Estimated by a model fitted to DFT

estimated r2SCAN+rVV10 gives P-3m1 CaMg2N2(10-11) on P42/mmc PtS(001) a work of separation of 0.61 J m⁻².

estimated r2SCAN+rVV10 predicts that Cu (110) [Fm$\bar{3}$m]/CuAlS$_2$ (110) [I$\bar{4}$2d] (remark: this method failed a lab check: work of separation) has a work of separation of 1.59 J m⁻².

estimated r2SCAN+rVV10 predicts that NaBr (100) [Fm$\bar{3}$m]/LaSeF (10$\bar{1}$0) [P6$_3$/mmc] has a work of separation of 0.53 J m⁻².

estimated r2SCAN+rVV10 predicts that P4/mmm NbIr(110) on R-3m Pt2Te3(0001) has a work of separation of 2.15 J m⁻².

estimated r2SCAN+rVV10 predicts that Pm-3m LaPd3(110) on F-43m TiPtGe(110) (remark: this method failed a lab check: work of separation) has a work of separation of 3.39 J m⁻².

estimated r2SCAN+rVV10 gives Th$_3$P$_4$ (110) [I$\bar{4}$3d]/GeTe (100) [Fm$\bar{3}$m] a work of separation of 1.02 J m⁻².

estimated r2SCAN+rVV10 gives Fm-3m LaS(100) on Ibam Ba2ZnAs2(010) (remark: this method failed a lab check: work of separation) a work of separation of 0.58 J m⁻².

estimated r2SCAN+rVV10 predicts that NbTe$_2$ (20$\bar{1}$) [C2/m]/HfIr$_3$ (111) [Pm$\bar{3}$m] has a work of separation of 1.89 J m⁻².

estimated r2SCAN+rVV10 predicts that Be (0001) [P6$_3$/mmc]/CoGa$_3$ (111) [P4$_2$/mnm] has a work of separation of 2.23 J m⁻².

estimated r2SCAN+rVV10 predicts that I4/mmm In(110) on Fm-3m NaCl(110) (remark: this method failed a lab check: work of separation) has a work of separation of 0.28 J m⁻².

estimated r2SCAN+rVV10 gives Pt$_2$Ge (11$\bar{2}$1) [P$\bar{6}$2m]/Pd$_2$Si (11$\bar{2}$1) [P$\bar{6}$2m] a work of separation of 3.19 J m⁻².

estimated r2SCAN+rVV10 gives HfB$_2$ (10$\bar{1}$1) [P6/mmm]/Au (110) [Fm$\bar{3}$m] a work of separation of 2.85 J m⁻².

estimated r2SCAN+rVV10 gives ZrNi$_3$ (10$\bar{1}$0) [P6$_3$/mmc]/LaNi$_2$ (100) [Fd$\bar{3}$m] a work of separation of 3.57 J m⁻².

estimated r2SCAN+rVV10 gives Cmcm YGe(010) on Fd-3m Ge(110) (remark: this method failed a lab check: work of separation) a work of separation of 1.99 J m⁻².

estimated r2SCAN+rVV10 predicts that NbAs (001) [I4$_1$md]/MgWO$_4$ (010) [P2/c] (remark: this method failed a lab check: work of separation) has a work of separation of 2.38 J m⁻².

estimated r2SCAN+rVV10 predicts that Ti$_2$GaC (0001) [P6$_3$/mmc]/Y$_5$Si$_3$ (0001) [P6$_3$/mcm] has a work of separation of 3.07 J m⁻².

estimated r2SCAN+rVV10 predicts that Ca$_2$AsI (0001) [R$\bar{3}$m]/AlSb (111)A [F$\bar{4}$3m] has a work of separation of 0.57 J m⁻².

estimated r2SCAN+rVV10 gives Pnnm NiSb2(010) on Pm-3n Mo3Ge(100) a work of separation of 2.62 J m⁻².

estimated r2SCAN+rVV10 gives P6/mmm MgB2(10-11) on Fm-3m TiN(100) a work of separation of 1.7 J m⁻².

estimated r2SCAN+rVV10 predicts that TaN (10$\bar{1}$0) [P$\bar{6}$m2]/Zr$_3$Al$_3$C$_5$ (0001) [P6$_3$/mmc] has a work of separation of 3.07 J m⁻².

estimated r2SCAN+rVV10 predicts that CoB (210) [Pnma]/AgCl (110) [Fm$\bar{3}$m] (remark: this method failed a lab check: work of separation) has a work of separation of 1.32 J m⁻².

estimated r2SCAN+rVV10 predicts that R-3m PtCoO2(0001) on Pm-3m NiAl(110) has a work of separation of 5.59 J m⁻².

estimated r2SCAN+rVV10 gives YCuS$_2$ (101) [Pnma]/Cs$_2$S$_3$ (010) [Cmc2$_1$] a work of separation of 0.59 J m⁻².

estimated r2SCAN+rVV10 predicts that HfB$_2$ (11$\bar{2}$0) [P6/mmm]/K$_3$AuO (100) [Pm$\bar{3}$m] (remark: this method failed a lab check: work of separation) has a work of separation of 1.1 J m⁻².

estimated r2SCAN+rVV10 predicts that Co (110) [Fm$\bar{3}$m]/Ta$_5$Si$_3$ (110) [I4/mcm] has a work of separation of 5.11 J m⁻².

estimated r2SCAN+rVV10 predicts that Ni$_2$B (101) [I4/mcm]/Hf$_5$Ge$_3$ (10$\bar{1}$1) [P6$_3$/mcm] has a work of separation of 4.28 J m⁻².

estimated r2SCAN+rVV10 gives Ru (0001) [P6$_3$/mmc]/Pd$_3$Te$_2$ (010) [Cmcm] a work of separation of 2.77 J m⁻².

estimated r2SCAN+rVV10 predicts that Sb (0001) [R$\bar{3}$m]/BaMg$_2$P$_2$ (0001) [P$\bar{3}$m1] (remark: this method failed a lab check: work of separation) has a work of separation of 0.62 J m⁻².

estimated r2SCAN+rVV10 predicts that RhSi (111) [P2$_1$3]/Ta$_2$GaC (0001) [P6$_3$/mmc] has a work of separation of 4.79 J m⁻².

estimated r2SCAN+rVV10 predicts that Mo$_2$C (101) [Pbcn]/Cu (110) [Fm$\bar{3}$m] has a work of separation of 3.94 J m⁻².

estimated r2SCAN+rVV10 predicts that Mo$_5$Si$_3$ (100) [I4/mcm]/Mo$_3$Ga (100) [Pm$\bar{3}$n] has a work of separation of 4.73 J m⁻².

estimated r2SCAN+rVV10 predicts that Pm-3m MgPd(111) on Pnma Ir2Si(100) has a work of separation of 3.27 J m⁻².